ML estimates (not simulated directly):

Task: estimate the ML-r²SCAN+rVV10 result for cubic NaCl (110) deposited on orthorhombic CsCuO (100), lattice match 2 (remark: this method failed a lab check).
Answer: work per unit area to separate the interface into two free surfaces 0.4 J m⁻²

Task: estimate the ML-r²SCAN+rVV10 result for zinc-blende AlSb (100) deposited on cubic HoTl (111) (remark: this method failed a lab check).
Answer: work per unit area to separate the interface into two free surfaces 1.9 J m⁻²

Q: What does ML-r²SCAN+rVV10 give for F-43m ZnSe(110) on I4/mmm Na2HgO2(110) (remark: this method failed a lab check)?
A: The work per unit area to separate the interface into two free surfaces is 0.5 J m⁻².

Task: estimate the ML-r²SCAN+rVV10 result for rhombohedral GeSb2Te4 (0001) deposited on cubic CsBr (110) (remark: this method failed a lab check).
Answer: work per unit area to separate the interface into two free surfaces 0.2 J m⁻²